Properties predicted by machine learning for materials that may not exist.

Cl₆KRb₂Tl (Fm-3m) / ML-r2SCAN+rVV10 / effective mass of electrons 0.68 m0
interface of BaZrO₃ with Sr₀.₅Pb₀.₅HfO₃, (001) orientation, at the in-plane lattice constant of LaInO₃ / an ML model of a dielectric-dependent hybrid + SOC (remark: this method failed a lab check) / Ec(Sr₀.₅Pb₀.₅HfO₃) - Ec(BaZrO₃) 0.15 eV
AgO₃P (C2/m) / ML-r²SCAN (remark: without LO-TO splitting) / highest optical phonon frequency at Γ 1201 cm-1
Sb (R-3m), dilute limit of Co doping / ML-r2SCAN+rVV10 / solution energy E_sol (elemental solute reference) 1.56 eV